| compound | space group | case | method | remark | result |
|---|---|---|---|---|---|
| antiperovskite Na3OCl | - | vacant O site (Va_O), in the growth that favours it most | ML-r2SCAN+rVV10 with HSE06 band edges | further charges may be stable | formation energy ΔE_f with the Fermi level at the center of the bandgap 0.21 eV |
| HgS | P3_221, #154 | La-on-Hg substitution (La_Hg) | an ML model of the study of a defect (r2SCAN+rVV10, against HSE06's band edges) | further charges may be stable | formation energy of the defect with the Fermi level at mid-gap, under growth conditions that favour it 1.07 eV |
| HgBeTe2 | I-42d, #122 | F-on-Te substitution (F_Te), in the growth that favours it most | ML-r2SCAN+rVV10 with HSE06 band edges | further charges may be stable | formation energy ΔE_f with the Fermi level at the center of the bandgap 1.94 eV |
| Cu2CdSiSeS3 | Cm, #8 | Mg-on-Cu substitution (Mg_Cu), in the growth that favours it most | ML-r2SCAN with HSE06 band edges | further charges may be stable | formation energy ΔE_f with the Fermi level at the center of the bandgap 0.79 eV |
| KCaAsO4 | Cmcm | Ho on Ca's site, in the growth that favours it most | ML-r2SCAN with HSE06 band edges | further charges may be stable | formation energy ΔE_f with the Fermi level at the center of the bandgap -0.07 eV |
| Ba5Ta4O15 | P-3m1, #164 | N at an interstitial site (N_i), in the growth that favours it most | ML-r2SCAN with HSE06 band edges | further charges may be stable | formation energy ΔE_f with the Fermi level at the center of the bandgap 4.61 eV |
| InGa3N4 | Cm, #8 | Mg-on-Ga substitution (Mg_Ga) | an ML model of the study of a defect (r2SCAN, against HSE06's band edges) | further charges may be stable | formation energy of the defect with the Fermi level at mid-gap, under growth conditions that favour it 0.74 eV |
| Sc2Sn2O7 | C2/m, #12 | interstitial O (O_i), in the growth that favours it most | ML-r2SCAN with HSE06 band edges | further charges may be stable | formation energy ΔE_f with the Fermi level at the center of the bandgap 2.06 eV |
| CuGaTeSe | Cc, #9 | Mg-on-Ga substitution (Mg_Ga), in the growth that favours it most | ML-r2SCAN+rVV10 with HSE06 band edges | further charges may be stable | formation energy ΔE_f with the Fermi level at the center of the bandgap 0.28 eV |
| C22H28K2O14 | P-1 | interstitial K, in the growth that favours it most | ML-r2SCAN with HSE06 band edges | further charges may be stable | formation energy ΔE_f with the Fermi level at the center of the bandgap 1.49 eV |
| BPS4 | I222, #23 | F-on-S substitution (F_S), in the growth that favours it most | ML-r2SCAN+rVV10 with HSE06 band edges | further charges may be stable | formation energy ΔE_f with the Fermi level at the center of the bandgap 1.55 eV |
| MgAs2 | I4_122, #98 | Ag-on-As substitution (Ag_As), in the growth that favours it most | ML-r2SCAN with HSE06 band edges | further charges may be stable | formation energy ΔE_f with the Fermi level at the center of the bandgap 2.02 eV |
| Sr7W4O19 | C2/m | V on W's site | an ML model of the study of a defect (r2SCAN, against HSE06's band edges) | further charges may be stable | formation energy of the defect with the Fermi level at mid-gap, under growth conditions that favour it 0.84 eV |
| CrNbO4 | Pnna, #52 | Cu at an interstitial site (Cu_i) | an ML model of the study of a defect (r2SCAN, against HSE06's band edges) | further charges may be stable | formation energy of the defect with the Fermi level at mid-gap, under growth conditions that favour it 2.13 eV |
| V2O5 | Cc, #9 | Si-on-vanadium substitution (Si_V), in the growth that favours it most | ML-r2SCAN with HSE06 band edges | further charges may be stable | formation energy ΔE_f with the Fermi level at the center of the bandgap 1.40 eV |
| BiOF | P4/nmm, #129 | Cu at an interstitial site (Cu_i), in the growth that favours it most | ML-r2SCAN with HSE06 band edges | further charges may be stable | formation energy ΔE_f with the Fermi level at the center of the bandgap 1.97 eV |